# Values estimated by a neural network for real and hypothetical materials (not calculations)

At the ML model of a dielectric-dependent hybrid + SOC level, the LaScO3–LaGaxSc1−xO3 (x = 0.5) heterointerface, strained to LaScO3 (001) (remark: this method failed a lab check) shows a valence-band edge of LaScO3 above that of LaGa0.5Sc0.5O3 of -0.04 eV. According to ML-r²SCAN, Ba3AuTa5 in P-62m has a shear modulus G of 17.2 GPa. At the ML-r²SCAN+rVV10 level, Cs6Sc8O15 in C2/m shows an estimated bandgap energy of 3.56 eV. At the ML-r²SCAN+rVV10 level, Cs2Ag2IrS4 in P42/mcm shows an estimated bandgap energy of 0.00 eV.